monoclinic TlS3ON3 (space group C2/c); ML-r2SCAN meta-GGA; C11 29 GPa
cubic La2Sc11Sn2 (space group P-43m); ML-r2SCAN meta-GGA; C11 90 GPa
orthorhombic Sr2MgBiSb (space group Cmc21); ML-r²SCAN+rVV10; C11 77 GPa
monoclinic Sr2Ir2FeSn3 (space group Cm); ML-r2SCAN meta-GGA; C11 106 GPa
SnSeO4 (space group I-42d); ML-r²SCAN+rVV10; C11 79 GPa
tetragonal Fe4CuIrRh10 (space group I4/mmm); ML-r2SCAN meta-GGA; C11 351 GPa
hexagonal Ca3Pd2PtMg3 (space group P-62m); ML-r2SCAN meta-GGA; C11 91 GPa
hexagonal Zr6Nb4Al5Ga7Rh6 (space group P63/mcm); ML-r2SCAN meta-GGA; C11 277 GPa